Estimated by a model fitted to DFT

Compound	Theory	Remark	Work of separation per unit area [J m-2]
orthorhombic V3B4(112) with a hexagonal Dy(0001) overlayer	ML-predicted r²SCAN+rVV10	-	3.66
perovskite CaSnO3(100) with a C15 YPt2(110) overlayer	ML-predicted r²SCAN+rVV10	this method failed a lab check: work of separation	2.61
P63/mmc Zr3Al3C5(0001) on P-3m1 BaMg2As2(10-11)	ML-predicted r²SCAN+rVV10	this method failed a lab check: work of separation	1.02
tetragonal Cr5B3(001) with a cubic ScS(100) overlayer	ML-predicted r²SCAN+rVV10	-	3.25
cubic V3Ge(100) with a tetragonal TaTe4(100) overlayer	ML-predicted r²SCAN+rVV10	-	2.6
perovskite NdScO3(101) with a cubic ZrIr3(100) overlayer	ML-predicted r²SCAN+rVV10	this method failed a lab check: work of separation	2.54
I41md TaAs(001) on P2/c ScNbO4(110)	ML-predicted r²SCAN+rVV10	this method failed a lab check: work of separation	1.15
trigonal Ho2O2Se(0001) with a rhombohedral RbTbSe2(0001) overlayer	ML-predicted r²SCAN+rVV10	-	0.17
Ibam Ba2ZnBi2(011) on R-3m GaGeTe(0001)	ML-predicted r²SCAN+rVV10	-	0.35
hexagonal Be(0001) with an orthorhombic Zr3AlN(001) overlayer	ML-predicted r²SCAN+rVV10	-	3.1
orthorhombic MoO3(100) with a cubic Fe(110) overlayer	ML-predicted r²SCAN+rVV10	this method failed a lab check: work of separation	1.96
B2 TbMg(100) with a tetragonal Hf5Te4(110) overlayer	ML-predicted r²SCAN+rVV10	-	1.85
cubic HfRu(110) with a tetragonal Hf2Si(211) overlayer	ML-predicted r²SCAN+rVV10	-	4.18
cubic LaNi2(111) with a TaN(11-20) (P-6m2) overlayer	ML-predicted r²SCAN+rVV10	-	3.36
tetragonal TiH2(101) with a C49 ZrSi2(010) overlayer	ML-predicted r²SCAN+rVV10	-	2.58
perovskite GdGaO3(100) with a perovskite GdScO3(100) overlayer	ML-predicted r²SCAN+rVV10	-	3.21
cubic GaP(110) with an antifluorite Mg2Si(110) overlayer	ML-predicted r²SCAN+rVV10	-	1.17
CrB-type NiB(010) with a hexagonal ScTe(10-11) overlayer	ML-predicted r²SCAN+rVV10	-	2.3
hexagonal Re(10-11) with a tetragonal TiGa3(112) overlayer	ML-predicted r²SCAN+rVV10	-	4.87
cubic Si(110) with a tetragonal Na3PaF8(110) overlayer	ML-predicted r²SCAN+rVV10	-	0.78
spinel MgIn2S4(100) with a C15 ZrW2(100) overlayer	ML-predicted r²SCAN+rVV10	this method failed a lab check: work of separation	3.54
rhombohedral CdCl2(0001) with a monoclinic TiS3(10-1) overlayer	ML-predicted r²SCAN+rVV10	-	0.24
tetragonal NbPd3(001) with a tetragonal SrGa4(112) overlayer	ML-predicted r²SCAN+rVV10	-	2.98
bcc Cs(111) with a cubic FeNi3(111) overlayer	ML-predicted r²SCAN+rVV10	-	0.9